Machine-learning estimates, not calculations

4H-SiC, silicon at a carbon site beside a magnesium atom occupying a silicon site by ML-HSE06 (remark: shallow levels aren't counted) → (-1/-2) level measured from the valence band maximum 2.17 eV
β-Ga2O3, Cu-on-Ga substitution and Mo on the Ga sublattice on neighbouring sites by estimated HSE06 → pair binding energy at total charge -1 1.01 eV
zinc-blende ZnS (space group F-43m), Cu replacing a Zn atom next to substitutional In on the Zn sublattice by ML-estimated HSE06 → charge-conserving binding energy for Cu_Zn(0) + In_Zn(+1) → Cu_Zn–In_Zn(+1) 0.15 eV
TaC, Al substituting C and migrating via a C vacancy, rock-salt by ML-r2SCAN → hopping barrier for long-range diffusion 4.47 eV
bulk 2H-WS2, Hf_W-Ni_i complex by ML-HSE06 → binding energy (positive if they attract) (Hf_W(-1) + Ni_i(+1) → Hf_W–Ni_i(0)) 0.93 eV
wurtzite ZnO, nearest-neighbour configuration of I at a site normally held by O and the Ge_Zn substitutional defect by ML-HSE06 (remark: shallow levels aren't counted) → +3/+1 level below the conduction band minimum 0.81 eV
Y2O3 (space group Ia-3), N_i in the -1 charge state, bixbyite by estimated HSE06 → migration enthalpy 1.6 eV
monoclinic ZrO2, Ge_Zr-Na_Zr complex by surrogate HSE06 → complex binding energy, Ge_Zr(0) + Na_Zr(-1) → Ge_Zr–Na_Zr(-1) 0.93 eV
α-Al2O3, P atom occupying an Al site paired with a Zn_Al substitution by surrogate HSE06 → binding energy associated with P_Al(-2) + Zn_Al(-1) → P_Al–Zn_Al(-3) -0.41 eV
romarchite (SnO), interstitial Cu next to interstitial N by ML-HSE06 → binding energy of the 0 complex 0.8 eV
o-HfO2 (space group Pca21), Te on O's site next to interstitial Cr by estimated HSE06 → binding energy (positive if they attract) (Te_O(0) + Cr_i(+2) → Te_O–Cr_i(+2)) 0.73 eV
InGaZnO4 (space group P2/m), substitutional Lu on the Zn site paired with one Ge atom in place of a host In atom at nearest-neighbour distance, an ordered alloy by estimated HSE06 → pair binding energy for a Fermi level at mid-gap -0.18 eV